Estimates, from a fitted model

Table. ML-estimated band gap [eV].
Na2Si2Se5, 2.9
Na2MnGe2S6, 2.4
CdHg3(SCl2)2, 2.7
K3SBr, 3.1
CsHgSb2Br6Cl3, 2.9
VAgS2O7, 2.4
Bi1.25Br9Cs3Sb0.75, 2.4
Si4H10O13, 8.0
Cd2As3O, 0.9
barium nitride, 0.8
Mg0.24Mn0.76SiN2, 3.7
Dy1.52Ga0.48O3, 5.2
Mo0.4W0.6S2, 2.0
Li2Cd0.4Mg0.6Ge, 0.77
Sr0.06Ba0.94Bi2O4, 2.9
Sn0.11Ge0.89Se, 1.1